Estimated by a model fitted to DFT

Formula & Functional & Work of separation [J/m²] \\
\hline
Pnma CaZrO3(001) on I-42d CuGaS2(101) & ML-estimated r2SCAN+rVV10 & 1.1 \\